Machine-learning estimates:

## SrZn15S16 [C2/m, no. 12]
ML-r²SCAN results
shear modulus: 31.3 GPa

## CaMg5Cr4Sb13 [R3, no. 146]
ML-r²SCAN results
shear modulus: 22.5 GPa

## Pr3Gd4Zn40In3 [Fm-3m, no. 225]
ML-r²SCAN results
shear modulus: 53 GPa

## Sm6Ho6Tl2W6C11 [C222, no. 21]
ML-r²SCAN results
shear modulus: 66 GPa

## NiGeO3 [Pmma, no. 51]
ML-r²SCAN+U results
shear modulus: 38.7 GPa

## NiZnP [P-31m, no. 162]
ML-r²SCAN+rVV10 results
shear modulus: 40.8 GPa

## FeHg3Ru6IO18 [P-6m2, no. 187]
ML-r²SCAN results
shear modulus: 47.7 GPa

## ordered Sr1.5Ca0.5ZnGe2O7 [Pm, no. 6]
ML-r²SCAN+rVV10 results
shear modulus: 35.5 GPa

## GdCoC2 [Amm2, no. 38]
ML-r²SCAN results
shear modulus: 99 GPa

## Ni5O4(MoO4)2 [C2/m, no. 12]
ML-r²SCAN results
shear modulus: 52 GPa

## MgCoIr [Imma, no. 74]
ML-r²SCAN results
shear modulus: 68 GPa

## Ti4Rh3Pt2 [Cmmm, no. 65]
ML-r²SCAN results
shear modulus: 70 GPa